Approximate values: calculated results with some random noise added.

The entry for Mo interstitial migration in wurtzite ZnO (P6_3mc, no. 186, q=+4, unpaired electrons: 2) (remark: In r2SCAN a form with the displaced host atom further from the guest, or the host further rearranged, lies up to 0.8 eV below the lowest compact form) records the approximate DFT (r2SCAN) upper bound on the migration barrier (in all three dimensions) as about 1.4 eV.
With exchange and correlation described by approximate hybrid DFT (HSE06), the binding energy (positive if they attract) (Fermi level at the valence band's top) for Ga on Si's site next to O on C's site in 4H-SiC (P63mc) is 1.72 eV.
Entry for bismuth substituted for nitrogen at the interface of AlN grown on GaN(0001) (2.85×10¹⁴ cm⁻²): approximate hybrid DFT (HSE06) segregation energy (from the interior of GaN) = about 0.01 eV.
The approximate DFT (r2SCAN) result for the top of the highest hop in which the guest moves of the F–vacancy pair moving on the O sublattice in rutile TiO2 (P4_2/mnm, no. 136, q=+3) (remark: The guest and the vacancy have formal charges of one sign, so they may repel, and be kept together only by the definition) is about 0.67 eV.
For the binding energy (positive if they attract) (Mg_B(-1) + v_N(0) → Mg_B–v_N(-1)) for Mg on B's site next to a vacancy of N in h-BN (P63/mmc), the approximate hybrid DFT (HSE06) value is about 4.45 eV.
We report the approximate hybrid DFT (HSE06) top of the highest hop in which the guest moves for the Fe–vacancy pair moving on the Y sublattice in rhombohedral YOF (R-3m, no. 166, q=-3, unpaired electrons: 5) as about 2.22 eV.
Turning to the Ga–vacancy pair moving on the Ti sublattice in rutile TiO2 (P4_2/mnm, no. 136, q=-5) (remark: The guest and the vacancy have formal charges of one sign, so they may repel, and be kept together only by the definition), the approximate DFT (r2SCAN) top of the highest hop in which the guest moves amounts to about 1.2 eV.
In the approximate hybrid DFT (HSE06) description of a pair made of C replacing O and Mg replacing Al in α-Al2O3 (R-3c, no. 167), the binding energy (positive if they attract) (C_O(+2) + Mg_Al(-1) → C_O–Mg_Al(+1)) is 0.9 eV.
With approximate DFT (r2SCAN), the segregation energy at the deepest site for As solute in hcp Co at 650 K is about 0.2 eV.
With approximate HSE06+SOC, the hole barrier from the first layer into the second for the junction between Mg0.125Cd0.875S and MgSe, pseudomorphic on InP(001) is about 0.17 eV.
Here the binding energy (positive if they attract) (Cl_O(+1) + N_O(-1) → Cl_O–N_O(0)) for a pair made of Cl replacing O and N replacing O in monoclinic Ga2O3 is given by approximate PBE0 as 0.58 eV.
Entry for 1L-WSe2/1L-ZrSeS (remark: this method failed a lab check: barrier for holes): approximate r2SCAN+rVV10 with HSE06 band edges hole barrier from the lower sheet into the upper = about -1.2 eV.
For N on Se's site next to a vacancy of Zn in zinc-blende ZnSe (F-43m) (remark: the host may rearrange around N_Se–v_Zn(+1); the host may rearrange around N_Se–v_Zn(0); N_Se–v_Zn can rearrange into a lower defect), we find the approximate hybrid DFT (HSE06) metastable transition level below conduction band (+1/0) to be about 1.7 eV.
Q: What is the approximate DFT (r2SCAN) top of the highest hop in which the guest moves for S migration by the vacancy mechanism in SnO2 (P42/mnm, rutile, on O's site, paired with a vacancy of O, charge +2)? A: about 2.3 eV.
